Surrogate-model predictions for possibly hypothetical materials (not calculations)

We ran ML-r2SCAN+rVV10 on Rb<sub>2</sub>TeBr<sub>4</sub>F<sub>2</sub> (C2/m, #12) and found that its mean electron effective mass is 0.77 electron masses. We ran ML-r2SCAN+rVV10 on Ge<sub>17</sub>H<sub>38</sub>N<sub>4</sub>O<sub>3</sub> (P1, #1) and found that its mean electron effective mass is 1.54 electron masses. We ran ML-r²SCAN on Nb<sub>2</sub>TaRb<sub>3</sub>K<sub>6</sub>O<sub>12</sub> (I-4m2, #119) and found that its mean electron effective mass is 0.64 electron masses. When Ca(BrO<sub>3</sub>)<sub>2</sub>·H<sub>2</sub>O (C2/c, #15) is calculated with ML-r²SCAN, the mean electron effective mass is 2.00 electron masses. We ran ML-r²SCAN on MgTe<sub>2</sub>S<sub>5</sub> (Pbcn, #60) and found that its mean electron effective mass is 0.60 electron masses. We ran ML-r2SCAN+rVV10 on In<sub>2</sub>HgTe<sub>2</sub>Se<sub>2</sub> (P1, #1) and found that its mean electron effective mass is 0.120 electron masses. When Bi2SeF4 (P42/mnm) is calculated with ML-r²SCAN, the mean electron effective mass is 0.38 electron masses. When Cr<sub>2</sub>ScLiO<sub>8</sub> (I-4m2, #119) is calculated with ML-r²SCAN, the mean electron effective mass is 1.21 electron masses. We ran ML-r2SCAN+U on VHfO<sub>4</sub> (P2<sub>1</sub>/c, #14) and found that its mean electron effective mass is 2.32 electron masses. We ran ML-r²SCAN on ZnBeSi<sub>2</sub>Ge<sub>2</sub>O<sub>10</sub> (Cmc2<sub>1</sub>, #36) and found that its mean electron effective mass is 0.44 electron masses. When MgAtCl (P-3m1, #164) is calculated with ML-r2SCAN, without spin-orbit coupling, the mean electron effective mass is 0.28 electron masses. When Tl<sub>3</sub>Li<sub>4</sub>Rb<sub>8</sub>BP<sub>8</sub> (C2/m, #12) is calculated with ML-r2SCAN+rVV10, the mean electron effective mass is 0.60 electron masses. When ZrSeBr<sub>2</sub> (P-1, #2) is calculated with ML-r2SCAN+rVV10, the mean electron effective mass is 1.43 electron masses. When C20H18N4 (P-1) is calculated with ML-r2SCAN+rVV10, the mean electron effective mass is 4.6 electron masses. When MgNi2CoO6 (I4) is calculated with ML-r2SCAN+U, the mean electron effective mass is 2.29 electron masses. When SnIn<sub>2</sub>Na<sub>2</sub>O<sub>6</sub> (C2/m, #12) is calculated with ML-r²SCAN, the mean electron effective mass is 0.34 electron masses. We ran ML-r2SCAN+rVV10 on C<sub>26</sub>H<sub>20</sub>N<sub>2</sub> (Pnma, #62) and found that its mean electron effective mass is 3.8 electron masses. When Sr2YInSe5 (Cmc21) is calculated with ML-r2SCAN+rVV10, the mean electron effective mass is 0.275 electron masses. When pyrochlore Pt<sub>2</sub>Er<sub>2</sub>O<sub>7</sub> is calculated with ML-r²SCAN, the mean electron effective mass is 1.10 electron masses. When YAlBiRhO6 (C2) is calculated with ML-r²SCAN, the mean electron effective mass is 1.04 electron masses. We ran ML-r²SCAN on MgInO3 (P1) and found that its mean electron effective mass is 0.69 electron masses. When Al<sub>7</sub>YTe<sub>16</sub>O<sub>44</sub> (P1, #1) is calculated with ML-r²SCAN, the mean electron effective mass is 3.2 electron masses. When GaAg<sub>4</sub>Y<sub>3</sub>S<sub>8</sub> (R-3m, #166) is calculated with ML-r²SCAN, the mean electron effective mass is 0.251 electron masses. We ran ML-r2SCAN+rVV10 on C<sub>5</sub>H<sub>3</sub>N<sub>2</sub>S<sub>2</sub> (P2<sub>1</sub>, #4) and found that its mean electron effective mass is 4.8 electron masses. We ran ML-r2SCAN+rVV10 on C<sub>11</sub>H<sub>9</sub>ClN<sub>2</sub>Se<sub>2</sub> (P-1, #2) and found that its mean electron effective mass is 4.4 electron masses. When Dy3MgGaSe7 (P63) is calculated with ML-r²SCAN, the mean electron effective mass is 0.81 electron masses. When Ca4MgO5 (C2/m) is calculated with ML-r2SCAN, without spin-orbit coupling, over all directions, the mean electron effective mass is 0.64 electron masses. When C<sub>13</sub>H<sub>19</sub>NiO<sub>7</sub> (P2<sub>1</sub>, #4) is calculated with ML-r2SCAN+rVV10, the mean electron effective mass is 20.9 electron masses. We ran ML-r2SCAN+U on TaVSi2O7 (I4/m) and found that its mean electron effective mass is 3.2 electron masses. We ran ML-r2SCAN+rVV10 on InCdAsTe (R3m, #160) and found that its mean electron effective mass is 0.051 electron masses. When BeBaH<sub>2</sub>F<sub>2</sub> (Pnma, #62) is calculated with ML-r²SCAN, the mean electron effective mass is 1.09 electron masses. When GaBa<sub>2</sub>NaO<sub>4</sub> (I-42m, #121) is calculated with ML-r²SCAN, the mean electron effective mass is 0.45 electron masses.